Predictions of a model fitted to DFT for possibly hypothetical materials

With ML-r²SCAN, we obtain for NiO₉Zr₄ (C2/m) (remark: without LO-TO splitting) a highest-frequency Γ mode without LO–TO splitting of 739 cm-1.
With ML-r²SCAN, we obtain for Ba₄GeO₆ (R-3c) (remark: without LO-TO splitting) a highest-frequency Γ mode without LO–TO splitting of 548 cm-1.
Calculations on Ga₂GeTe (I-42d) with ML-r2SCANh (remark: without LO-TO splitting) yield a highest-frequency Γ mode without LO–TO splitting of 287 cm-1.
With ML-r²SCAN, we obtain for KSn3NbO9 (P-6c2) (remark: without LO-TO splitting) a highest-frequency Γ mode without LO–TO splitting of 812 cm-1.
With ML-r²SCAN, we obtain for Sr2YPtO6 (P4/mmm) (remark: without LO-TO splitting) a highest-frequency Γ mode without LO–TO splitting of 758 cm-1.
With ML-HSE06, we obtain for Ge₂O₆Ti (P4₂/mnm) (remark: without LO-TO splitting) a highest-frequency Γ mode without LO–TO splitting of 851 cm-1.
Calculations on Ga₃O₆Sc (P2₁/m) with ML-r²SCAN (remark: without LO-TO splitting) yield a highest-frequency Γ mode without LO–TO splitting of 748 cm-1.
Calculations on Pd₂RhRuS₂V₃ (I-4) with ML-r²SCAN (remark: without LO-TO splitting) yield a highest-frequency Γ mode without LO–TO splitting of 357 cm-1.
Calculations on CrO₈P₂Ti₂ (P1) with ML-r2SCAN+U (remark: without LO-TO splitting) yield a highest-frequency Γ mode without LO–TO splitting of 1102 cm-1.
With ML-r²SCAN, we obtain for GaP3O9 (Cc) (remark: without LO-TO splitting) a highest-frequency Γ mode without LO–TO splitting of 1329 cm-1.
Calculations on NaO₈Se₂Y (I-4) with ML-r²SCAN (remark: without LO-TO splitting) yield a highest-frequency Γ mode without LO–TO splitting of 876 cm-1.
Calculations on Pd5ZnSe (P4/mmm) with ML-r²SCAN (remark: without LO-TO splitting) yield a highest-frequency Γ mode without LO–TO splitting of 232 cm-1.
With ML-HSE06, we obtain for NbO₄Sb (C2/m) (remark: without LO-TO splitting) a highest-frequency Γ mode without LO–TO splitting of 928 cm-1.
Calculations on O₇₂SeW₅Y₃₆ (P-1) with ML-r2SCAN+U (remark: without LO-TO splitting) yield a highest-frequency Γ mode without LO–TO splitting of 786 cm-1.
Calculations on Ce5Fe2O12 (P21) with ML-r²SCAN (remark: without LO-TO splitting) yield a highest-frequency Γ mode without LO–TO splitting of 608 cm-1.
Calculations on Ag₂MgSnTe₄ (I-42m) with ML-r²SCAN (remark: without LO-TO splitting) yield a highest-frequency Γ mode without LO–TO splitting of 241 cm-1.
With ML-r2SCAN+U, we obtain for K₆Ni₃O₁₀Pd₂V₃ (P1) (remark: without LO-TO splitting) a highest-frequency Γ mode without LO–TO splitting of 882 cm-1.
Calculations on Ba₄Co₅O₂₆Pa₆ (P1) with ML-r2SCAN+U (remark: without LO-TO splitting) yield a highest-frequency Γ mode without LO–TO splitting of 740 cm-1.
With ML-r2SCAN+rVV10, we obtain for K2As2Se6 (Immm) (remark: without LO-TO splitting) a highest-frequency Γ mode without LO–TO splitting of 328 cm-1.
Calculations on GaLa₂Rh₂ (Immm) with ML-r²SCAN (remark: without LO-TO splitting) yield a highest-frequency Γ mode without LO–TO splitting of 181 cm-1.
Calculations on Ba3MgTa2O9 (P-3m1) with ML-r²SCAN (remark: without LO-TO splitting) yield a highest-frequency Γ mode without LO–TO splitting of 811 cm-1.
Calculations on HO₈Ta₃ (Cmcm) with ML-r²SCAN (remark: without LO-TO splitting) yield a highest-frequency Γ mode without LO–TO splitting of 2908 cm-1.
With ML-r²SCAN, we obtain for SmLaBe2O5 (C2) (remark: without LO-TO splitting) a highest-frequency Γ mode without LO–TO splitting of 877 cm-1.
Calculations on OS₂Ti (P2₁/m) with ML-r2SCAN+rVV10 (remark: without LO-TO splitting) yield a highest-frequency Γ mode without LO–TO splitting of 762 cm-1.